Output of a DFT surrogate for possibly hypothetical materials (not calculations)

When triclinic BeCdSe₂ (#2) is calculated with ML-DFT-r2SCAN, the mean linear thermal expansion at 300 K is 8.0 ppm/K.
We ran ML-r2SCAN with HSE06's shift on 69SiO₂–31MgO glass (mol%) (remark: a learned potential made the glass; this method failed a lab check) and found that its estimated Tauc gap is 6.28 eV.